Estimated by a model fitted to DFT

h-BN in P63/mmc, Zn on B's site next to interstitial H
functional: surrogate HSE06
binding energy (positive if they attract) (Zn_B(-1) + H_i(-1) → Zn_B–H_i(-2)): -0.54 eV

fluorite calcium fluoride, Sn replacing Ca adjacent to a F vacancy
functional: estimated HSE06
binding energy (positive if they attract) (Sn_Ca(0) + v_F(0) → Sn_Ca–v_F(0)): 1.12 eV

zinc-blende SiGe in F-43m, cubic, Sb replacing Si adjacent to Co at an interstitial site, chemically ordered alloy
functional: surrogate HSE06
binding energy (positive if they attract) (Sb_Si(+1) + Co_i(+1) → Sb_Si–Co_i(+2)): -0.35 eV

wurtzite gallium nitride, Hf replacing Ga adjacent to F at an interstitial site
functional: ML-estimated HSE06
binding energy (positive if they attract) (Fermi level at the conduction band's bottom): 1.03 eV

A-type lanthana, C replacing O adjacent to K at an interstitial site
functional: ML-HSE06
binding energy (positive if they attract) (between neutral defects): 2.52 eV

IGZO in P2/m, monoclinic, Hf replacing Ga adjacent to Mg replacing In, chemically ordered alloy
functional: surrogate HSE06
remark: shallow levels aren't counted
transition level above valence band (+1/0): 0.17 eV

zinc-blende GaAs in F-43m, La on Ga's site next to Se on As's site
functional: ML-predicted HSE06
binding energy (positive if they attract) (between neutral defects): 0.22 eV

bixbyite indium(III) oxide in Ia-3, cubic, As replacing O adjacent to N replacing O
functional: estimated HSE06
binding energy (positive if they attract) (between neutral defects): 1.68 eV

tetragonal germania, Mg replacing Ge adjacent to Si replacing Ge
functional: ML-estimated HSE06
remark: shallow levels aren't counted
transition level above valence band (-1/-2): 1.3 eV

wurtzite zinc oxide, C hopping between interstitial positions, q=-2
functional: ML-estimated r²SCAN
migration barrier: 1.46 eV

HZO in Pc, monoclinic, Zn replacing Hf adjacent to F at an interstitial site, chemically ordered alloy
functional: estimated HSE06
remark: shallow levels aren't counted
transition level above valence band (+1/0): 0.69 eV

C in Fd-3m, Al on C's site next to interstitial Cr
functional: ML-predicted HSE06
remark: shallow levels aren't counted
transition level above valence band (0/-1): 4.77 eV

α-quartz SiO2 in P3221, Hf on Si's site next to P on O's site
functional: surrogate HSE06
binding energy (positive if they attract) (Hf_Si(0) + P_O(+3) + 2 h⁺ → Hf_Si–P_O(+5)): 3.23 eV

zinc-blende CdTe in F-43m, vacancy of Te next to interstitial Cr
functional: estimated HSE06
binding energy (positive if they attract) (v_Te(+2) + Cr_i(+1) → v_Te–Cr_i(+3)): -0.31 eV

ZnTe in F-43m, F on Te's site next to Ta on Zn's site
functional: ML-HSE06
binding energy (positive if they attract) (Fermi level at mid-gap): 0.08 eV

zinc-blende gallium phosphide, O replacing P adjacent to Ni at an interstitial site
functional: ML-predicted HSE06
binding energy (positive if they attract) (between neutral defects): 0.58 eV